Estimated by a model fitted to DFT

diamond cubic Si in Fd-3m, F_i interstitial paired with a Mn_i interstitial by surrogate HSE06 (remark: shallow levels aren't counted) => energy of the +1/0 transition above the valence band top 0.61 eV
germanium, Fe at a site normally held by Ge with one S atom in place of a host Ge atom as its nearest neighbour by ML-predicted HSE06 => binding energy for E_F pinned at mid-gap 0.69 eV